ML-r2SCAN gives CaAl2O4 in I422 a shear modulus of 59 GPa. ML-r²SCAN+rVV10 gives Sn4GeSe5 in I4 a shear modulus of 25.7 GPa. ML-r2SCAN gives the V-Fe-Co-Ru compound VFe8Co2Ru in I4cm a shear modulus of 99 GPa. ML-r2SCAN gives Cd2CoSbO6 in R3 a shear modulus of 66 GPa. ML-r2SCAN gives KTmZnPtO4 in P-1 a shear modulus of 39.5 GPa. ML-r2SCAN predicts that MgCd2Se3 in Imm2 has a shear modulus of 16.1 GPa. ML-r2SCAN gives the Tb-Rh-Al compound TbRh6Al5 in Immm a shear modulus of 87 GPa. ML-r²SCAN+rVV10 gives Pd3Sn2Se2 (palladium tin selenide) in R-3m a shear modulus of 24.8 GPa. ML-r2SCAN gives Ag2Ta2O7 in P2/m a shear modulus of 60 GPa. ML-r2SCAN predicts that CaY5Ni4Sb2 (calcium yttrium nickel antimonide) in R-3m has a shear modulus of 30.4 GPa. ML-r2SCAN predicts that Ba2Ga4Si6Ge in R-3 has a shear modulus of 45.0 GPa. ML-r2SCAN gives LiGaNi10SbPt2 in C2/m a shear modulus of 76 GPa.